Estimated by a model fitted to DFT

crystal & space group & case & functional & remark & result \\
\hline
polar orthorhombic HfO2 & - & S_O-Sn_Hf complex & ML-predicted HSE06 & shallow levels aren't counted & transition level above valence band (+8/+6) 0.37 eV \\
θ-Al2O3 & - & Sn atom occupying an Al site paired with an extra, interstitial H atom & ML-HSE06 & shallow levels aren't counted & 0/-2 ionization level above the VBM 5.95 eV \\
monoclinic ZrO2 & - & complex of substitutional Na on the Zr sublattice and Nb on the Zr site & surrogate HSE06 & shallow levels aren't counted & ε(-3/-4) referenced to the valence band edge 5.09 eV \\
hexagonal La2O3 & - & 1NN complex of Cl occupying one O site with substitutional Sn on the La site & ML-estimated HSE06 & shallow levels aren't counted & +2/0 level, VBM-referenced 3.56 eV \\
diamond-cubic Ge & Fd-3m & F_Ge substitution next to silicon in place of one germanium atom & estimated HSE06 & shallow levels aren't counted & +2/+1 ionization level above the VBM 0.09 eV \\
diamond cubic Si & Fd-3m & N_i-Ni_i complex & ML-predicted HSE06 & shallow levels aren't counted & location of ε(+1/0) above the valence band edge 0.5 eV \\
β-Ga2O3 & - & Hf_Ga substitutional defect next to Mo occupying one Ga site & ML-estimated HSE06 & shallow levels aren't counted & +3/+2 ionization level above the VBM 1.69 eV \\
4H-SiC & - & interstitial Cl next to interstitial O & estimated HSE06 & shallow levels aren't counted & position of the +1/-1 level above the VBM 2.13 eV \\
α-quartz SiO2 & - & nearest-neighbor pair of tin in place of one silicon atom and substitutional gallium on the silicon sublattice & ML-estimated HSE06 & shallow levels aren't counted & E(+1/0) − E_VBM 0.16 eV \\
rutile SnO2 & P42/mnm & Fe on Sn's site next to interstitial vanadium (V, which isn't a vacancy) & ML-predicted HSE06 & shallow levels aren't counted & trap level E$_{t}$ − E$_{v}$ (+/2+) 2.29 eV \\
diamond & - & Cd on C's site next to In on C's site & surrogate HSE06 & shallow levels aren't counted & 0/-1 charge-state transition energy above the VBM 2.24 eV \\
wurtzite AlN & - & Mo on the Al sublattice with the Fe_i defect as its nearest neighbour & estimated HSE06 & shallow levels aren't counted & thermodynamic charge transition level (+3/+2) from the valence band 1.29 eV \\